Estimates, from a fitted model

Columns: ML-estimated unit-cell parameter a [Å]; ML-estimated melting temperature [kelvin]
Ca3Al2Si6O18 (space group P6/mcc) | 8.50 1800
K3LiMo2H12O14 (space group R3c) | 10.05 580
In3SeBr6 (space group R-3) | 9.20 660
AlSmS4 (space group P3121) | 8.28 1300
As0.85Ag0.15 (space group Im-3m) | 10.00 710
CaW0.8Mo0.2O4 (space group I41/a) | 5.308 1700
K0.4Rb1.6OsBr6 (space group Fm-3m) | 10.73 710
NiPSe (space group P213) | 5.753 1100
V2SiAu (space group P4/mmm) | 3.784 1700
Fe0.81Mn0.19 (space group Fm-3m) | 5.101 1600
Ni2VReO6 (space group Fm-3m) | 6.47 1700
Y6FeBr2 (space group P-62m) | 9.01 1400
Sn0.78Sb0.22Au (space group P63/mmc) | 4.662 700
CaMn2As1.88V0.12O8 (space group R-3) | 8.69 1400
Ca3AlAg3P4 (space group P63mc) | 7.13 1500
KLuSe2 (space group R-3m) | 4.112 1700
BaZr0.86In0.14O2.9 (space group Pm-3m) | 4.330 2500
InTe2Au (space group F-43m) | 6.54 950
Bi3Au (space group Im-3m) | 6.86 600
Mn5Si0.44P0.56B2 (space group I4/mcm) | 5.756 1700
Nb0.84Pb0.16 (space group Im-3m) | 5.129 1900
Al2Hg3Ge3O12 (space group Ia-3d) | 11.72 1400
La3Ag0.656Cu0.164SnS7 (space group P63) | 10.92 1500
CsYb(FeAs)4 (space group I4/mmm) | 3.883 1500